Output of a DFT surrogate for known or invented materials (not simulated directly):

ML-r2SCAN+rVV10 run on orthorhombic Ba2CdTe3 (Pnma) finished: mean electron effective mass = 0.41 electron masses
ML-DFT (r2SCAN) run on monoclinic K2H2P2O6·H2O (P2_1/c) finished: mean electron effective mass = 0.62 electron masses
ML-r2SCAN+U run on triclinic CsAg2FeF8 (P-1) finished: mean electron effective mass = 4.2 electron masses
ML-r2SCAN+rVV10 run on tetragonal BAsS4 (I-4) finished: mean electron effective mass = 0.79 electron masses